Machine-learning estimates, not calculations

formula & method & remark & result \\
\hline
film of monoclinic Pd$_{7}$Se$_{2}$ (10$\bar{1}$) on orthorhombic SrRuO$_{3}$ (010) & surrogate r²SCAN+rVV10 & - & interface separation energy 1.97 J m⁻² \\
film of orthorhombic Ni$_{2}$Si (001) on cubic PaN (100) & surrogate r²SCAN+rVV10 & - & interface separation energy 2.98 J m⁻² \\
Al3Sc(111) on NiSi2(110) (fluorite structure) & surrogate r²SCAN+rVV10 & this method has passed no lab check, and failed one on pairs that react & work of interfacial separation per unit area 2.38 J m⁻² \\
film of cubic HfN (100) on tetragonal Ga$_{2}$Te$_{5}$ (101) & surrogate r²SCAN+rVV10 & this method failed a lab check: work of separation & interface separation energy 1.39 J m⁻² \\
P4/mmm TiAl(101) on P6/mmm HfB2(11-20) & surrogate r²SCAN+rVV10 & - & interface separation energy 3.98 J m⁻² \\
film of trigonal CaMg$_{2}$N$_{2}$ (10$\bar{1}$1) on triclinic CaGe$_{2}$O$_{5}$ (010) & surrogate r²SCAN+rVV10 & - & interface separation energy 0.75 J m⁻² \\
Pnma BaCO3(001) on Pnma SrCaSn(100) & surrogate r²SCAN+rVV10 & - & interface separation energy 1.02 J m⁻² \\
P63/mmc Os(10-11) on Cmc21 Al4CO4(110) & surrogate r²SCAN+rVV10 & this method failed a lab check: work of separation & interface separation energy 1.35 J m⁻² \\